Surrogate-model predictions

With ML-estimated HSE06, we obtain for Ge atom at an interstitial site [-2] in HfSiO4 (space group I41/amd) (zircon-type) a rate-limiting migration barrier of 0.78 eV.
Calculations on the +2 state of C on the O site paired with a O vacancy in Al2O3 (corundum) with ML-estimated HSE06 yield a migration barrier of 2.74 eV.